Estimated by a model fitted to DFT

estimated r2SCAN+rVV10 predicts that a dititanium oxide (0001)/perovskite calcium stannate (001) stack (remark: this method failed a lab check: work of separation) has a work of separation of 5.53 J/m². estimated r2SCAN+rVV10 gives P63/mmc Zr2N2S(0001) on P-3m1 MgO2H2(0001) a work of separation of 0.64 J/m². estimated r2SCAN+rVV10 gives a Ta5B6(010)/tantalum ditelluride (20-1) stack a work of separation of 1.1 J/m². estimated r2SCAN+rVV10 predicts that a gold(100)/SrMg(100) stack has a work of separation of 3.11 J/m². estimated r2SCAN+rVV10 gives a TmIn3(111)/Cu3Sn(100) stack a work of separation of 1.87 J/m². estimated r2SCAN+rVV10 gives a hafnium disulfide (0001)/cubic zinc sulfide (111)B stack a work of separation of 0.32 J/m². estimated r2SCAN+rVV10 predicts that a rubidium auride (110)/strontium nitride bromide (10-14) stack has a work of separation of 0.49 J/m². estimated r2SCAN+rVV10 gives Fm-3m PrH2(111) on Pmmn TaNi3(100) a work of separation of 2.65 J/m².